- Ta2NbB3O12 [P-1]: ML-r2SCAN κL (avg., isotopically pure, 300 K, r2SCAN-BTE) 18.8 W/m-K
- AuCrS2O8 [Pm-3n], 300 K: ML-r2SCAN lattice contribution to thermal conductivity in the isotopically pure limit 1.70 W/m-K
- Ca11Mg4TiMn2N14 [P-1]: ML-r2SCAN κL (avg., isotopically pure, 300 K, r2SCAN-BTE) 3.7 W/m-K
- P2TeS6 [C2/m], at 300 K: ML-r2SCAN+rVV10 lattice contribution to thermal conductivity in the isotopically pure limit 2.20 W/m-K
- Ra4SiO6 [R-3c]: ML-r2SCAN κL (avg., isotopically pure, 300 K, r2SCAN-BTE) 1.48 W/m-K
- RaSiTeO6 [P312], 300 K: ML-r2SCAN lattice contribution to thermal conductivity in the isotopically pure limit 8.2 W/m-K
- SnAc4Ge2O12 [C2/m], temperature: 300: ML-r2SCAN κL (avg., isotopically pure, 300 K, r2SCAN-BTE) 3.4 W/m-K
- TaAg3Se2S2 [Cmm2], 300 K: ML-r2SCAN lattice contribution to thermal conductivity in the isotopically pure limit 1.51 W/m-K
- AlSO4F [C2/c], 300 K: ML-r2SCAN lattice contribution to thermal conductivity in the isotopically pure limit 7.9 W/m-K
- Cd5CaBaGe2O11 [C2/m], 300 K: ML-r2SCAN lattice contribution to thermal conductivity in the isotopically pure limit 1.72 W/m-K
- Li3Ce2YSe6 [C2/m]: ML-r2SCAN+rVV10 κL (avg., isotopically pure, 300 K, r2SCAN-BTE) 2.01 W/m-K
- RbTlWS4 [P21/m], at 300 K: ML-r2SCAN+rVV10 lattice contribution to thermal conductivity in the isotopically pure limit 0.38 W/m-K
- Be12Mg3Se10S5 [I-4], temperature: 300: ML-r2SCAN+rVV10 κL (avg., isotopically pure, 300 K, r2SCAN-BTE) 26.2 W/m-K
- ordered ZnSn0.5Ge0.5N2 [I-4]: ML-r2SCAN κL (avg., isotopically pure, 300 K, r2SCAN-BTE) 53 W/m-K
- ScLaTeO6 [P312], 300 K: ML-r2SCAN lattice contribution to thermal conductivity in the isotopically pure limit 6.2 W/m-K
- Ga2La4O9 [P2_1/c], 300 K: ML-r2SCAN lattice contribution to thermal conductivity in the isotopically pure limit 1.93 W/m-K
- Sc5La2Ac3Ca2Sr3Te20 [Imm2], temperature: 300: ML-r2SCAN κL (avg., isotopically pure, 300 K, r2SCAN-BTE) 0.79 W/m-K
- RuSi4P4 [P1], 300 K: ML-r2SCAN lattice contribution to thermal conductivity in the isotopically pure limit 42 W/m-K
- CoNiO2 [P212121], at 300 K: ML-r2SCAN lattice contribution to thermal conductivity in the isotopically pure limit 12.4 W/m-K
- ordered BeZn0.5Hg1.5Se3 [I222], temperature: 300: ML-r2SCAN+rVV10 κL (avg., isotopically pure, 300 K, r2SCAN-BTE) 0.78 W/m-K
- Zn4KAs3 [R-3m], temperature: 300: ML-r2SCAN κL (avg., isotopically pure, 300 K, r2SCAN-BTE) 1.54 W/m-K
- Ba4Ag6As3P5S13 [P1], temperature: 300: ML-r2SCAN+rVV10 κL (avg., isotopically pure, 300 K, r2SCAN-BTE) 0.51 W/m-K
- TlSbS [Pm], at 300 K: ML-r2SCAN+rVV10 lattice contribution to thermal conductivity in the isotopically pure limit 0.77 W/m-K
- YDy6Pr17O36 [P1], 300 K: ML-r2SCAN lattice contribution to thermal conductivity in the isotopically pure limit 7.2 W/m-K
- SnGa3Se4 [P6_3mc]: ML-r2SCAN+rVV10 κL (avg., isotopically pure, 300 K, r2SCAN-BTE) 8.2 W/m-K
- InCuSiTe4 [I-4], temperature: 300: ML-r2SCAN+rVV10 κL (avg., isotopically pure, 300 K, r2SCAN-BTE) 4.3 W/m-K
- Hg3Ga4Mg2Te7S4 [P1], 300 K: ML-r2SCAN+rVV10 lattice contribution to thermal conductivity in the isotopically pure limit 0.96 W/m-K
- Sr2ZrO4 [Pbam], at 300 K: ML-r2SCAN lattice contribution to thermal conductivity in the isotopically pure limit 6.5 W/m-K
- Si2ZnIrO6 [Fm-3m], 300 K: ML-r2SCAN lattice contribution to thermal conductivity in the isotopically pure limit 6.2 W/m-K
- ordered SnSe0.2S0.8 [Cmc2_1], 300 K: ML-r2SCAN lattice contribution to thermal conductivity in the isotopically pure limit 1.50 W/m-K
- CsInGe7Te15Se3 [P-4], temperature: 300: ML-r2SCAN κL (avg., isotopically pure, 300 K, r2SCAN-BTE) 0.280 W/m-K
- Sc3Y3Sb2O6 [C2/c], 300 K: ML-r2SCAN lattice contribution to thermal conductivity in the isotopically pure limit 2.77 W/m-K